Estimated by a model fitted to DFT

Compound; Functional; Remark; Work of separation W_sep [J m⁻²]
Pm-3m MgAg(100) on I4/mmm In(101); estimated r2SCAN+rVV10; -; 1.55
Nb₃Au (100) on TiH₂ (101); estimated r2SCAN+rVV10; -; 2.99
P-6m2 WC(11-20) on I4/mmm Ba4Sb2O(101); estimated r2SCAN+rVV10; this method failed a lab check: work of separation; 1.84
PtSi (011) on Pt₂B (10-10); estimated r2SCAN+rVV10; -; 2.71